Compound  Symmetry  Case  Functional  Remark  Result
KCeSiS4  P21/m  Y_Ce  ML-r²SCAN with HSE06 band edges  further charges may be stable  (0/-1) level relative to the valence band maximum 2.61 eV
Gd2CoGe2  C2/c  (100) surface  ML-r2SCAN  -  work function φ 3.24 eV
Ca3Si5Hg2Sb8P2  Cmc21  -  ML-HSE06  -  estimated bandgap energy 0.80 eV
ZnCdSe (Zn fraction 0.375)/gallium antimonide heterojunction on a (110) InAs substrate  -  -  ML-HSE06 + spin-orbit coupling  this method failed a lab check  conduction-band edge of GaSb above that of Zn0.375Cd0.625Se 0.68 eV
Zr6C2Pt  C2/m  -  ML-LDA  -  bulk modulus 149 GPa
P63/mmc Nb4AlC3(0001) on 4H SiC(10-10)  -  -  ML-r²SCAN+rVV10 with HSE06 band edges  this method failed a lab check  Φ_Bn 1.62 eV
Cs4Na4HfBi2O9  P312  (0001) surface plane  ML-r2SCAN  -  ionization energy 2.61 eV
Ta2ReAgSe2O13  Cmcm  -  ML-HSE06  -  estimated bandgap energy 2.69 eV
Ba2ThSi8O20  C2  300 K  ML-r2SCAN  -  lattice contribution to thermal conductivity in the isotopically pure limit 1.61 W/m·K
SrZnPBr  R-3m  -  ML-r²SCAN+rVV10  -  hole effective mass m_h* 0.99 m_e
ZnSi4C4  Pnma  -  ML-G0W0 with spin-orbit coupling  -  estimated bandgap energy 1.82 eV
ordered ThSi0.75Ge0.25  Pmm2  Va_Si^{×}, in the silicon-rich limit  ML-r2SCAN  -  E_f 2.09 eV
amorphous Al2O3/SrO-doped SiO2 (14.3 mol% Al2O3 and 9.1 mol% SrO)  -  -  ML-r²SCAN+rVV10  a learned potential made the glass  E-modulus 72 GPa
AuSb  Pbca  (032) surface plane  ML-r2SCAN  -  surface energy per unit area 0.39 J/m²
amorphous Si84Pt10Ca6 oxynitride with 55% N  -  -  ML-r²SCAN with HSE06's shift  a learned potential made the glass; this method failed a lab check  estimated Tauc gap 4.04 eV
Sm on GaAs(001)  -  -  ML-r2SCAN  -  specific interface energy γ_i -3.64 J/m²
AgZnGaF6  P-31c  -  ML-r2SCAN  -  electron band mass 0.49 m_e
CdGe2O5  Pbam  Ge_Cd, at the chemical potential limit most favorable to the defect  ML-r²SCAN with HSE06 band edges  further charges may be stable  formation energy for E_F in the middle of the band gap -0.76 eV
InGaAs (In fraction 0.3125)/In0.125Al0.625Ga0.25As0.375Sb0.625 heterojunction on a (001) InP substrate  -  -  ML-HSE06 + spin-orbit coupling  this method failed a lab check  conduction-band edge of In0.125Al0.625Ga0.25As0.375Sb0.625 above that of In0.3125Ga0.6875As 0.99 eV
ScCoC4  Cmmm  -  ML-r2SCAN  -  bulk modulus 185 GPa
Dy3InN  Pm-3m  Va_In^{×}, in the indium-rich limit  ML-r2SCAN  -  E_f 4.29 eV
β-(Al0.375Ga0.625)2O3/β-(Al0.75Ga0.25)2O3 heterojunction on a (010) β-AlIn0.5Ga0.5O3 substrate  -  -  an ML model of a dielectric-dependent hybrid + spin-orbit coupling  this method failed a lab check  valence-band edge of β-Al0.75Ga1.25O3 above that of β-Al1.5Ga0.5O3 0.18 eV
GePdF4  I41  -  ML-r²SCAN+U  -  electron band mass 3.6 m_e
As2O3  P21/c  -  ML-r²SCAN+rVV10  without LO-TO splitting  highest optical phonon frequency at Γ 832 cm^-1
amorphous SiO2-Al2O3-TiO2 (31.1 mol% TiO2 and 19.8 mol% Al2O3, balance SiO2)  -  -  ML-r²SCAN with HSE06's shift  a learned potential made the glass; this method failed a lab check  estimated Tauc gap 4.49 eV
GaSnSbO6  P-31c  N_O  ML-r²SCAN with HSE06 band edges  further charges may be stable  (+1/0) level relative to the valence band maximum 1.08 eV
amorphous Ga0.8Si0.2O1.37N0.15 on top of single-layer molybdenum disulfide  -  -  ML-r²SCAN with hybrid band edges  a learned potential made the glass; this method failed a lab check  conduction-edge offset (barrier for electrons) 0.58 eV
YAM (Y4Al2O9)  -  Va_O, at the chemical potential limit most favorable to the defect  ML-r²SCAN with HSE06 band edges  further charges may be stable  formation energy for E_F in the middle of the band gap -0.94 eV
YSc2Ag5  I4/mmm  -  ML-r2SCAN  -  intraband plasma frequency 3.63 eV
TbIr4Si4  P42/n  -  ML-r2SCAN  -  intraband plasma frequency 2.56 eV
RuBiAsO  Imm2  -  ML-r2SCAN  without LO-TO splitting  highest optical phonon frequency at Γ 481 cm^-1
LiSrScF6  P-31c  (10-12) surface  an ML model of the study of adsorption in HSE06+D4 (starting from r²SCAN's structures)  -  H adsorption energy (HSE06+D4) 1.41 eV